Estimates for ideal, clean interfaces

{"formula": "Fm-3m Al(110) on Pnnm CuSe2(001)", "xc": "ML-estimated r²SCAN+rVV10", "work of separation [J/m²]": 1.82}
{"formula": "cubic Nb₃Ge(100)/trigonal Sb₂Te(0001)", "xc": "ML-estimated r²SCAN+rVV10", "work of separation [J/m²]": 2.23}
{"formula": "tetragonal TaAs(103)/rhombohedral RbLaS₂(0001)", "xc": "ML-estimated r²SCAN+rVV10", "remark": "this method failed a lab check: work of separation", "work of separation [J/m²]": 0.37}
{"formula": "pyrite-type PdAs₂(110)/cubic BaSnO₃(100)", "xc": "ML-estimated r²SCAN+rVV10", "remark": "this method failed a lab check: work of separation", "work of separation [J/m²]": 0.98}
{"formula": "cubic GaSb(100)/tetragonal CdZnTe₂(112) [zincblende (110)]", "xc": "ML-estimated r²SCAN+rVV10", "work of separation [J/m²]": 0.51}
{"formula": "Hf(0001) deposited on Al-ended V₂AlC(0001)", "xc": "ML-estimated r²SCAN+rVV10", "remark": "this method has passed no lab check, and failed one on pairs that react", "work of separation [J/m²]": 3.57}
{"formula": "cubic BP(100)/cubic PbSe(100)", "xc": "ML-estimated r²SCAN+rVV10", "work of separation [J/m²]": 1.94}
{"formula": "cubic LuMg(100)/trigonal Ti₃O(101̄1)", "xc": "ML-estimated r²SCAN+rVV10", "work of separation [J/m²]": 2.81}
{"formula": "tetragonal AgGaSe₂(101)/tetragonal FeGa₃(101)", "xc": "ML-estimated r²SCAN+rVV10", "work of separation [J/m²]": 1.45}
{"formula": "cubic LiZn(100)/cubic ScPtSb(110)", "xc": "ML-estimated r²SCAN+rVV10", "remark": "this method failed a lab check: work of separation", "work of separation [J/m²]": 1.72}
{"formula": "D03 LaMg₃(110)/fcc Au(110)", "xc": "ML-estimated r²SCAN+rVV10", "work of separation [J/m²]": 3.34}
{"formula": "TiSi₂(021) (Cmcm)/zinc-blende ZnTe(110)", "xc": "ML-estimated r²SCAN+rVV10", "remark": "this method failed a lab check: work of separation", "work of separation [J/m²]": 0.65}
{"formula": "rhombohedral InF₃(0001)/chalcopyrite-type CuPN₂(100)", "xc": "ML-estimated r²SCAN+rVV10", "work of separation [J/m²]": 1.05}
{"formula": "tetragonal Ba₃In₂O₆(001)/tetragonal MgH₂(100)", "xc": "ML-estimated r²SCAN+rVV10", "work of separation [J/m²]": 0.76}
{"formula": "I4/mmm TiAl3(001) on I4/m CsAgO(110)", "xc": "ML-estimated r²SCAN+rVV10", "remark": "this method failed a lab check: work of separation", "work of separation [J/m²]": 1.16}
{"formula": "orthorhombic Bi₂SiO₅(100)/orthorhombic antiperovskite Ba₃GeO(010)", "xc": "ML-estimated r²SCAN+rVV10", "work of separation [J/m²]": 1.3}
{"formula": "Pmmn Ag3Sn(100) on I41/a CaMoO4(101)", "xc": "ML-estimated r²SCAN+rVV10", "remark": "this method failed a lab check: work of separation", "work of separation [J/m²]": 0.52}
{"formula": "orthorhombic SrNbO₃(101)/cubic CsF(100)", "xc": "ML-estimated r²SCAN+rVV10", "remark": "this method failed a lab check: work of separation", "work of separation [J/m²]": 1.61}
{"formula": "I41/amd Sn(110) on R-3m KErTe2(10-11)", "xc": "ML-estimated r²SCAN+rVV10", "remark": "this method failed a lab check: work of separation", "work of separation [J/m²]": 0.44}
{"formula": "C15 NdMg₂(100)/monoclinic Ga₄GeO₈(001)", "xc": "ML-estimated r²SCAN+rVV10", "remark": "this method failed a lab check: work of separation", "work of separation [J/m²]": 2.87}
{"formula": "P6/mmm ZrB2(0001) on Pca21 PtGeSe(010)", "xc": "ML-estimated r²SCAN+rVV10", "remark": "this method failed a lab check: work of separation", "work of separation [J/m²]": 3.11}
{"formula": "monoclinic Co₂Al₉(001)/orthorhombic CaBr₂(010)", "xc": "ML-estimated r²SCAN+rVV10", "remark": "this method failed a lab check: work of separation", "work of separation [J/m²]": 0.41}
{"formula": "fcc Pt(110)/cubic LaRu₂(100)", "xc": "ML-estimated r²SCAN+rVV10", "work of separation [J/m²]": 4.8}
{"formula": "Fd-3m MgCu2(110) on Cmce CoGe2(201)", "xc": "ML-estimated r²SCAN+rVV10", "work of separation [J/m²]": 2.6}